Rough figures, taken from calculations and perturbed at random.

For migration of the N_O–V_O pair in bixbyite Y2O3 (#206, 1- charge state) (remark: At the highest saddle the closed shell isn't the lowest electronic state), the energy of the highest-lying transition state in which the impurity atom moves expected from approximate r2SCAN meta-GGA is 2.6 eV.
The approximate r2SCAN meta-GGA functional places the energy of the highest-lying transition state in which the impurity atom moves for migration of the Al_Ti–V_Ti pair in hcp Ti (#194) at about 1.00 eV.
Entry for migration of the Ni_Ti–V_Ti pair in hcp Ti (#194): approximate r2SCAN meta-GGA energy of the highest-lying transition state in which the impurity atom moves = about 0.81 eV.
Approximate r2SCAN meta-GGA predicts the energy of the highest-lying transition state in which the impurity atom moves for migration of the Te_As–V_As pair in zinc-blende AlAs (#216, neutral charge state) to be about 2.00 eV.
With exchange and correlation described by approximate r2SCAN meta-GGA, the energy of the highest-lying transition state in which the impurity atom moves for migration of the Ca_Al–V_Al pair in θ-Al2O3 (#12, 4- charge state) (remark: r2SCAN's barrier changed by +0.33 eV from the smaller supercell to the larger, so it may not be converged in the cell's size) is 1.9 eV.
Our approximate r2SCAN meta-GGA estimate of the energy of the highest-lying transition state in which the impurity atom moves for migration of the In_Rh–V_Rh pair in fcc Rh (#225) is about 0.97 eV.
The approximate r2SCAN meta-GGA number for the energy of the highest-lying transition state in which the impurity atom moves of migration of the Sb_Si–V_Si pair in 4H-SiC (#186, 2- charge state, unpaired electrons: 1) is about 1.7 eV.
In this work, the energy of the highest-lying transition state in which the impurity atom moves for Fe migration by the vacancy mechanism in Y2O3 (Ia-3, bixbyite, on Y's site, paired with a vacancy of Y, charge -3, unpaired electrons: 5) at the approximate HSE06 hybrid DFT level is about 1.7 eV.
The approximate HSE06 hybrid DFT value of the energy of the highest-lying transition state in which the impurity atom moves for migration of the Se_As–V_As pair in zinc-blende GaAs (#216, 2- charge state) is about 2.94 eV.
Entry for migration of the Mo_Pt–V_Pt pair in fcc Pt (#225): approximate r2SCAN meta-GGA energy of the highest-lying transition state in which the impurity atom moves = 2.49 eV.
In approximate r2SCAN meta-GGA, the energy of the highest-lying transition state in which the impurity atom moves associated with migration of the Y_Ti–V_Ti pair in anatase TiO2 (#141, 5- charge state) (remark: The guest and the vacancy have formal charges of one sign, so they may repel, and be kept together only by the definition) is about 1.8 eV.
Approximate HSE06 hybrid DFT energy of the highest-lying transition state in which the impurity atom moves for migration of the Zr_Ga–V_Ga pair in zinc-blende GaAs (#216, 2- charge state): about 0.63 eV.
The energy of the highest-lying transition state in which the impurity atom moves for migration of the Sc_Y–V_Y pair in bixbyite Y2O3 (#206, 3- charge state), according to approximate r2SCAN meta-GGA, is 2.98 eV.
Evaluating the energy of the highest-lying transition state in which the impurity atom moves for migration of the F_O–V_O pair in monoclinic ZrO2 (#14, 3+ charge state) (remark: The guest and the vacancy have formal charges of one sign, so they may repel, and be kept together only by the definition) with approximate HSE06 hybrid DFT gives 0.48 eV.
What does approximate r2SCAN meta-GGA give for the energy of the highest-lying transition state in which the impurity atom moves of migration of the Bi_Si–V_Si pair in 4H-SiC (#186, 1+ charge state, unpaired electrons: 2)? 4.86 eV.
